Estimated by a model fitted to DFT

ML-r²SCAN+rVV10 gives HfB2 (10-11) (P6/mmm) deposited on YZn (111) (Pm-3m) a work per unit area to separate the interface into two free surfaces of 3.2 J/m². ML-r²SCAN+rVV10 predicts that VN (100) (Fm-3m) deposited on Ir (110) (Fm-3m) has a work per unit area to separate the interface into two free surfaces of 3.21 J/m². ML-r²SCAN+rVV10 gives NbGe2 (10-10) (P6_222) deposited on CuInSe2 (110) (I-42d) (remark: this method failed a lab check: work of separation) a work per unit area to separate the interface into two free surfaces of 1.38 J/m². ML-r²SCAN+rVV10 gives W (100) (Im-3m) deposited on BaZrN2 (001) (P4/nmm) (remark: this method failed a lab check: work of separation) a work per unit area to separate the interface into two free surfaces of 1.59 J/m². ML-r²SCAN+rVV10 gives Im-3m Nb(110) on R-3m RbLuSe2(10-14) (remark: this method failed a lab check: work of separation) a work per unit area to separate the interface into two free surfaces of 1.05 J/m². ML-r²SCAN+rVV10 gives Pm-3m SrHg(110) on Pnma Ir3Si4(100) a work per unit area to separate the interface into two free surfaces of 1.96 J/m². ML-r²SCAN+rVV10 predicts that AuZn (100) (Pm-3m) deposited on In (110) (I4/mmm) has a work per unit area to separate the interface into two free surfaces of 1.7 J/m². ML-r²SCAN+rVV10 predicts that Pd (111) (Fm-3m) deposited on PtTe (0001) (R-3m) has a work per unit area to separate the interface into two free surfaces of 1.99 J/m². ML-r²SCAN+rVV10 gives Th (100) (Fm-3m) deposited on HfW2 (100) (Fd-3m) a work per unit area to separate the interface into two free surfaces of 3.7 J/m². ML-r²SCAN+rVV10 predicts that P4/mbm Nb3B2(100) on Pmn21 Cu2HgSiS4(110) (remark: this method failed a lab check: work of separation) has a work per unit area to separate the interface into two free surfaces of 2.37 J/m². ML-r²SCAN+rVV10 gives P63/mmc Lu(10-10) on P63mc MgTe(10-10) (remark: this method failed a lab check: work of separation) a work per unit area to separate the interface into two free surfaces of 1.33 J/m². ML-r²SCAN+rVV10 predicts that Pt2Ge3 (001) (Pnma) deposited on NbP (001) (I4_1md) has a work per unit area to separate the interface into two free surfaces of 3.56 J/m².